Sr24Sn14Te3As36 (C2)
functional: ML-r²SCAN and r²SCAN+rVV10
static dielectric constant: 18

KLi₂₂Y₈AgF₄₈ (R3, No. 146)
functional: ML-r2SCAN
static dielectric constant: 10

NdBiO₃ (R3̄c, No. 167)
functional: ML-r2SCAN
static dielectric constant: 39

CoSi(BO₃)₂ (R3̄, No. 148)
functional: ML-r²SCAN+U and HSE06
static dielectric constant: 8

ordered Sc₀.₂₅Ga₀.₇₅N (Cm, No. 8)
functional: ML-r2SCAN
static dielectric constant: 11

Ga₂Ge₂O₇ (Fd3̄m, No. 227)
functional: ML-r²SCANh
static dielectric constant: 26

Sr₂HfCrTe₂O₁₂ (P1̄, No. 2)
functional: ML-r²SCAN and HSE06
static dielectric constant: 12

Lu4Pb3O12 (P-1)
functional: ML-PBE0
static dielectric constant: 19

Cs₅MoS₂N₃O₁₁ (C2, No. 5)
functional: ML-r²SCANh
static dielectric constant: 6.5

RbZnScF₆ (Imma, No. 74)
functional: ML-r2SCAN
static dielectric constant: 9

Zn₂SnON₂ (I4̄m2, No. 119)
functional: ML-r²SCAN0
static dielectric constant: 11

Y2O2Se (P-3m1)
functional: ML-r2SCAN
static dielectric constant: 13

KRbCl2O8 (F-43m)
functional: ML-r2SCAN
static dielectric constant: 4.8

Rb₄Li₂WO₆ (P2₁/c, No. 14)
functional: ML-r2SCAN
static dielectric constant: 12

Ba₂BiPO₆ (P2₁/c, No. 14)
functional: ML-r2SCAN
static dielectric constant: 35

Na3PuTl3WF15 (Cm)
functional: ML-r²SCAN+U and HSE06
static dielectric constant: 12